Machine-learning estimates, not calculations

Formula & Space group & Case & Theory & Migration barrier [eV] \\
\hline
GaP & F-43m, cubic & interstitial Na diffusion, zinc-blende, q=+1 & ML-r2SCAN meta-GGA & 1.02 \\
LiTaO3 & R3c, rhombohedral & interstitial Re diffusion, rhombohedral, q=+3 & surrogate HSE06 hybrid DFT & 2.25 \\
MgO & Fm-3m, cubic & interstitial Ge diffusion, rock-salt, q=-2 & surrogate r2SCAN meta-GGA & 1.27 \\
Ga2O3 & C2/m, monoclinic & Ni–vacancy pair moving on the Ga sublattice, β-phase, q=-2 & ML-predicted r2SCAN meta-GGA & 2.41 \\
ZnTe & F-43m, cubic & interstitial Au diffusion, zinc-blende, q=-1 & ML-r2SCAN meta-GGA & 0.69 \\
Sc2O3 & Ia-3, cubic & Fe–vacancy pair moving on the Sc sublattice, bixbyite, q=-3 & ML-estimated HSE06 hybrid DFT & 2.28 \\
ZrN & Fm-3m, cubic & Sb–vacancy pair moving on the N sublattice, rock-salt & ML-estimated r2SCAN meta-GGA & 4.14 \\
ZrO2 & P21/c, monoclinic & Be–vacancy pair moving on the Zr sublattice, monoclinic, q=-6 & ML-estimated r2SCAN meta-GGA & 1.81 \\
In2O3 & Ia-3, cubic & interstitial Sr diffusion, bixbyite, q=+2 & ML-predicted r2SCAN meta-GGA & 1.72 \\
LaAlO3 & R-3c & Cr migration by the interstitial mechanism, rhombohedral, charge +1 & estimated r2SCAN meta-GGA & 1.79 \\
TiO2 & I41/amd, tetragonal & interstitial P diffusion, anatase, q=+1 & estimated HSE06 hybrid DFT & 1.55 \\
NiSi & Pnma, orthorhombic & K–vacancy pair moving on the Ni sublattice, orthorhombic & ML-estimated r2SCAN meta-GGA & 2.63 \\
C & Fd-3m, cubic & Sr–vacancy pair moving on the C sublattice, diamond-cubic, q=0 & ML-estimated r2SCAN meta-GGA & 8.03 \\
YF3 & Pnma, orthorhombic & S–vacancy pair moving on the F sublattice, orthorhombic, q=0 & ML-r2SCAN meta-GGA & 1.67 \\
HfSiO4 & I41/amd & Cd migration by the interstitial mechanism, zircon-type, charge +1 & ML-predicted HSE06 hybrid DFT & 0.19 \\
BAs & F-43m, cubic & interstitial Ta diffusion, zinc-blende, q=0 & surrogate HSE06 hybrid DFT & 2.71 \\
BeO & P63mc, hexagonal & interstitial As diffusion, wurtzite, q=+5 & ML-estimated HSE06 hybrid DFT & 3.22 \\
Si & Fd-3m, cubic & interstitial I diffusion, diamond-cubic, q=-1 & surrogate r2SCAN meta-GGA & 1.35 \\
BN & P63/mmc, hexagonal & interstitial Pt diffusion, hexagonal, q=+2 & ML-r2SCAN meta-GGA & 0.54 \\
Cu2O & Pn-3m & Sn migration by the interstitial mechanism, cuprite, charge 0 & ML-HSE06 hybrid DFT & 0.55 \\
ZrSiO4 & I41/amd, tetragonal & Cl–vacancy pair moving on the O sublattice, zircon-type, q=+3 & ML-predicted HSE06 hybrid DFT & 2.77 \\
SnO2 & P42/mnm, tetragonal & interstitial Ta diffusion, rutile, q=+1 & ML-HSE06 hybrid DFT & 1.53 \\
SiC & P63mc, hexagonal & interstitial Co diffusion, 4H, q=+3 & ML-estimated HSE06 hybrid DFT & 3.24 \\
GaN & P63mc, hexagonal & interstitial P diffusion, wurtzite, q=+5 & ML-estimated r2SCAN meta-GGA & 2.35 \\
CoSi2 & Fm-3m & Ba migration by the vacancy mechanism, fluorite-type, on Si's site, paired with a vacancy of Si & ML-estimated r2SCAN meta-GGA & 2.58 \\
ZnSe & F-43m, cubic & interstitial Pt diffusion, zinc-blende, q=0 & ML-estimated r2SCAN meta-GGA & 0.68 \\
HfO2 & P21/c, monoclinic & Mn–vacancy pair moving on the Hf sublattice, monoclinic, q=-3 & ML-estimated r2SCAN meta-GGA & 2.89 \\
CdTe & F-43m, cubic & interstitial F diffusion, zinc-blende, q=+1 & surrogate HSE06 hybrid DFT & 1.16 \\
Ge & Fd-3m, cubic & Fe–vacancy pair moving on the Ge sublattice, diamond-cubic, q=-1 & ML-r2SCAN meta-GGA & 0.86 \\
InP & F-43m, cubic & interstitial O diffusion, zinc-blende, q=-2 & ML-r2SCAN meta-GGA & 1.84 \\
Ru & P63/mmc & I migration by the vacancy mechanism, hcp, on Ru's site, paired with a vacancy of Ru & surrogate r2SCAN meta-GGA & 2.36 \\
CaF2 & Fm-3m, cubic & interstitial Cr diffusion, fluorite-type, q=+1 & ML-HSE06 hybrid DFT & 1.81 \\